Calculated results with some random noise added

Compound  Symmetry  System  Theory  Remark  Result
wurtzite aluminum nitride  No. 186  complex of a C substitutional on N and interstitial H  approximate hybrid DFT (HSE06)  -  complex binding energy for (C$_\text{N}$-H$_\text{i}$) (q = 0) formed from C$_\text{N}$ (q = -1) + H$_\text{i}$ (q = +1) (> 0 is attractive) 1.91 eV
wurtzite zinc oxide  -  complex of a Cl substitutional on O and a S substitutional on O  approximate hybrid DFT (HSE06)  -  complex binding energy for neutral pair from neutral constituents (> 0 is attractive) -0.17 eV
germanium dioxide  No. 152  Cr diffusing interstitially, α-quartz, 3+ charge state, unpaired electrons: 3  approximate hybrid DFT (HSE06)  -  migration energy barrier along the [0 0 1] direction 0.52 eV
diamond cubic Si  Fd-3m  Sn on Si's site next to interstitial Na  approximate hybrid DFT (HSE06)  -  complex binding energy for Fermi level at the valence band maximum (> 0 is attractive) 0.03 eV
bixbyite indium oxide  No. 206  complex of a Zr substitutional on In and a Zr substitutional on In  approximate hybrid DFT (HSE06)  -  complex binding energy for neutral pair from neutral constituents (> 0 is attractive) 0.17 eV
aluminum arsenide  No. 216  vanadium diffusing interstitially, zinc-blende, neutral charge state, unpaired electrons: 5  approximate DFT (r2SCAN)  -  E$_{mig}$ for 3D diffusion 0.96 eV
wurtzite gallium nitride  No. 186  complex of a C substitutional on N and interstitial F  approximate hybrid DFT (HSE06)  C_N–F_i can rearrange into a lower defect  (0/2-) CTL below the CBM 1.93 eV
monoclinic HfO2  P21/c  Zr on Hf's site next to Zr on Hf's site  approximate hybrid DFT (HSE06)  -  (0/-) CTL below the CBM 0.9 eV
alumina  No. 167  Co diffusing interstitially, corundum, 1+ charge state, unpaired electrons: 2  approximate DFT (r2SCAN)  -  migration energy in the (0 0 1) plane 3.15 eV
β-Ga2O3  C2/m  S on O's site next to Zn on Ga's site  approximate hybrid DFT (HSE06)  -  complex binding energy for neutral pair from neutral constituents (> 0 is attractive) 0.5 eV
zinc selenide  No. 216  Ru diffusing interstitially, zinc-blende, neutral charge state, unpaired electrons: 2  approximate DFT (r2SCAN)  -  E$_{mig}$ for 3D diffusion 0.87 eV
HfZrO4  Pc  Al on Zr's site next to W on Hf's site, an ordered alloy  approximate hybrid DFT (HSE06)  -  complex binding energy for (Al$_\text{Zr}$-W$_\text{Hf}$) (q = -1) formed from Al$_\text{Zr}$ (q = -1) + W$_\text{Hf}$ (q = 0) (> 0 is attractive) 0.33 eV
Ge  Fd-3m  Ni migration by the interstitial mechanism, diamond-cubic, charge 0  approximate hybrid DFT (HSE06)  -  E$_{mig}$ for 3D diffusion 0.44 eV
rhombohedral LaAlO3  R-3c  N on O's site next to interstitial H  approximate hybrid DFT (HSE06)  -  (5+/4+) CTL above the VBM 0.63 eV
tetragonal SrTiO3  I4/mcm  Mg on Ti's site next to Nb on Ti's site  approximate hybrid DFT (HSE06)  sensitive to the host's soft mode; the perfect host can distort, which the reference lacks; the host may rearrange around Mg_Ti(0)  complex binding energy for neutral pair from neutral constituents (> 0 is attractive) 2.57 eV
zirconium silicate  No. 141  Na diffusing interstitially, zircon-type, 1+ charge state  approximate DFT (r2SCAN)  -  migration energy barrier along the [0 0 1] direction 0.3 eV